Surrogate-model predictions

ML-estimated r2SCAN run on 3C-SiC, interstitially diffusing Co in the +1 charge state finished: migration barrier = 2.74 eV